The following values are all machine-learning estimates of the named functional's results, rather than calculations or measurements. Some random noise has been added.

For the B_Ge–Br_Si complex in zincblende Si0.5Ge0.5 (ordered alloy structure), surrogate HSE06 gives the binding energy Eb (neutral pair from neutral constituents, energy cost of separating the pair) as about 1.62 eV.
The entry for a complex of a Li interstitial and a Ta-for-Si substitution in 3C-silicon carbide (F-43m) records the surrogate HSE06 pair binding energy for neutral defects (energy cost of separating the pair) as 1.0 eV.
Property: interface segregation energy (lowest-energy interface site minus semiconductor bulk site); system: bismuth substituting for Si at an interface site in the Y5Ge3/Si(100) stack (remark: an idealized interface); surrogate r²SCAN value: -1.1 eV.
Q: What is the surrogate HSE06 binding energy of the complex (neutral defects, energy released on pairing) for an Au substitutional neighboring an As substitutional (Au_Ge–As_Ge) in α-germanium? A: 1.1 eV.
The surrogate r²SCAN value of the dopant segregation energy (best interface site relative to the semiconductor interior, negative if the interface is preferred) for gallium occupying one Si site in the interfacial region of RhSi (FeSi type)/Si(110) (remark: an idealized interface) is -1.1 eV.
We report the surrogate r²SCAN+rVV10 work of separation (relaxed separated slabs minus the joined interface, per unit area, with the impurity on its preferred side) for Rh(001) on bixbyite-structured In2O3(110) with nitrogen at 12.4 atoms per nm² trapped beneath the film (remark: this method failed a lab check: a work of adhesion's change between two substrates) as about 0.4 J/m².
